Estimates, from a fitted model

Each compound, then its ML-estimated band gap [eV]
MgAl<sub>1.3</sub>Ga<sub>0.7</sub>Te<sub>4</sub> = 2.06
F<sub>2</sub>Pt = 2.64
Pb<sub>0.25</sub>Sr<sub>0.75</sub>F<sub>2</sub> = 6.81
Mn<sub>0.98</sub>Mg<sub>0.01</sub>Ca<sub>0.01</sub>C<sub>0.9</sub>N<sub>0.1</sub>O<sub>3</sub> = 4.05
Rb2FeAgSbO5 = 2.06
Mg<sub>1.04</sub>Ca<sub>0.03</sub>Ga<sub>1.94</sub>O<sub>4</sub> = 5.33
Cs<sub>3</sub>Ta<sub>5</sub>Se<sub>14</sub> = 0.70
In<sub>0.21</sub>Ga<sub>0.5</sub>As<sub>0.5</sub>P<sub>0.79</sub> (Cc) = 1.12
Cs<sub>2</sub>Ti<sub>4</sub>Ni<sub>3</sub>F<sub>24</sub> = 3.76
CdAg2SnS4 (I222) = 1.88
Sn<sub>0.1</sub>Ti<sub>0.9</sub>Se<sub>2</sub> = 0.09
Sr<sub>8</sub>YSi<sub>4</sub> = 0.91
CsMnCd4In5Te13 = 1.43
F<sub>0.85</sub>O<sub>0.15</sub> = 4.77
LaS<sub>0.4</sub>N<sub>0.6</sub>O (Cmce) = 2.16
Li<sub>2</sub>IrSeO<sub>6</sub> = 1.45
Pr<sub>1.84</sub>Nd<sub>0.16</sub>SnS<sub>5</sub> = 1.48
K3Ga2NiBi2Cl17 = 3.22
TmBSb2O8 = 3.56
Li<sub>2.82</sub>Ag<sub>0.18</sub>Sb = 1.43
LiGa0.71In0.29Te2 = 1.83
K<sub>3</sub>Si<sub>4</sub>S<sub>3</sub>C<sub>5</sub>N<sub>11</sub> = 5.15
PrZnAs<sub>0.5</sub>P<sub>0.5</sub>O = 1.83
GeH<sub>5</sub>CI<sub>3</sub>N<sub>2</sub> (Pm-3m) = 1.72